Estimated by a model fitted to DFT

{"compound": "YB12(100) (Fm-3m) on top of W(111) (Im-3m)", "method": "ML-r²SCAN+rVV10", "work of separation [J/m²]": 5.07}
{"compound": "Cmcm HfGe2(001) on P-62m Pd2Si(10-10)", "method": "ML-r²SCAN+rVV10", "work of separation [J/m²]": 2.73}
{"compound": "ZnSnAs2(100) (I-42d) on top of BaSnO3(100) (Pm-3m)", "method": "ML-r²SCAN+rVV10", "work of separation [J/m²]": 1.27}
{"compound": "TmIn3(110) (Pm-3m) on top of MgCu2(100) (Fd-3m)", "method": "ML-r²SCAN+rVV10", "work of separation [J/m²]": 2.17}
{"compound": "Pt2Si(101) (I4/mmm) on top of SrCl2(110) (Fm-3m)", "method": "ML-r²SCAN+rVV10", "remark": "this method failed a lab check: work of separation", "work of separation [J/m²]": 0.65}
{"compound": "CoSn(0001) (P6/mmm) on top of Al(111) (Fm-3m)", "method": "ML-r²SCAN+rVV10", "work of separation [J/m²]": 3.41}
{"compound": "Ni(111) (Fm-3m) on top of Si2N2O(010) (Cmc2_1)", "method": "ML-r²SCAN+rVV10", "remark": "this method failed a lab check: work of separation", "work of separation [J/m²]": 2.31}
{"compound": "Sc2C(01-11) (P-3m1) on top of Hf2Ge(112) (I4/mcm)", "method": "ML-r²SCAN+rVV10", "work of separation [J/m²]": 2.4}
{"compound": "AlPO4(0001) (P3_121) on top of SeO2(100) (P4_2/mbc)", "method": "ML-r²SCAN+rVV10", "work of separation [J/m²]": 0.87}
{"compound": "Fddd TiSi2(001) on P6/mmm NbB2(0001)", "method": "ML-r²SCAN+rVV10", "work of separation [J/m²]": 4.81}
{"compound": "Ta(100) (Im-3m) on top of Ag2GeO3(001) (P2_12_12_1)", "method": "ML-r²SCAN+rVV10", "remark": "this method failed a lab check: work of separation", "work of separation [J/m²]": 3.4}
{"compound": "GdAlO3(100) (Pnma) on top of BiAlO3(11-20) (R3c)", "method": "ML-r²SCAN+rVV10", "work of separation [J/m²]": 3.31}
{"compound": "Ag2GeS3(100) (Cmc2_1) on top of SrNiF6(10-10) (R-3m)", "method": "ML-r²SCAN+rVV10", "work of separation [J/m²]": 0.42}
{"compound": "I4/mmm HfH2(101) on P21/m HfSe3(10-1)", "method": "ML-r²SCAN+rVV10", "remark": "this method failed a lab check: work of separation", "work of separation [J/m²]": 1.61}
{"compound": "LaZn5(0001) (P6/mmm) on top of Ca3SnO(110) (Pm-3m)", "method": "ML-r²SCAN+rVV10", "remark": "this method failed a lab check: work of separation", "work of separation [J/m²]": 1.6}
{"compound": "MoP(10-11) (P-6m2) on top of PdSe2(001) (Pbca)", "method": "ML-r²SCAN+rVV10", "remark": "this method failed a lab check: work of separation", "work of separation [J/m²]": 1.61}